Calculated results with some random noise added

approximate HSE06 run on 4H-SiC [P63mc], first-neighbour pair formed by a single Ti atom replacing Si and one O atom in an interstitial position finished: energy released by the reaction Ti_Si(0) + O_i(0) → Ti_Si–O_i(0) = 1.02 eV
approximate HSE06 run on wurtzite AlN, complex of substitutional B on the Al sublattice and Be replacing an Al atom (remark: the host may rearrange around B_Al–Be_Al(+1)) finished: thermodynamic charge transition level (+1/0) from the valence band = 0.33 eV
approximate HSE06 run on HfO2 [Pca21], vacancy of O next to a vacancy of O finished: binding energy associated with v_O(0) + v_O(+1) → v_O–v_O(+1) = 0.71 eV
approximate HSE06 run on β-Ga2O3, Be occupying one Ga site immediately neighbouring the V_Ga defect (remark: Be_Ga–v_Ga(0) can rearrange into a lower defect; Be_Ga–v_Ga can rearrange into a lower defect; v_Ga can rearrange into a lower defect) finished: E_B (neutral) = 0.87 eV
approximate HSE06 run on zinc-blende CdTe [F-43m], P_Te-V_Cd complex (remark: P_Te–v_Cd(+3) can rearrange into a lower defect; P_Te–v_Cd can rearrange into a lower defect; the host may rearrange around P_Te(+1)) finished: binding energy for P_Te(+1) + v_Cd(0) + 2 h⁺ → P_Te–v_Cd(+3) = 1.95 eV
approximate HSE06 run on α-quartz SiO2, B-on-Si substitution with C on the O sublattice as its nearest neighbour finished: transition level above valence band (+1/0) = 3.81 eV
approximate HSE06 run on silicon, C at a site normally held by Si and Bi on the Si sublattice side by side finished: transition level above valence band (+1/0) = 0.75 eV
approximate HSE06 run on wurtzite GaN, complex of Si in place of one Ga atom and Sn at a Ga site finished: binding energy (positive if they attract) (Fermi level at the conduction band's bottom) = -0.47 eV
approximate HSE06 run on θ-Al2O3, missing O atom finished: ε(0/-1) measured down from the conduction band edge = 0.5 eV
approximate HSE06 run on InGaZnO4 [P2/m], Al on Ga's site next to Zn on Ga's site, an ordered alloy finished: binding energy (attraction positive) for Al_Ga(0) + Zn_Ga(0) → Al_Ga–Zn_Ga(0) = 0.12 eV
approximate HSE06 run on C [Fd-3m], C_i interstitial beside Mg substituting for C (remark: Mg_C–C_i(0) has rearranged away from the named sites) finished: binding energy with pair and constituents neutral = 5.71 eV
approximate HSE06 run on Hf0.5Zr0.5O2 in hafnia's polar orthorhombic form, with Hf and Zr in alternate (001) planes, La substituting for Hf next to Mg on the Hf sublattice finished: 0/-1 charge-state transition energy above the VBM = 1.21 eV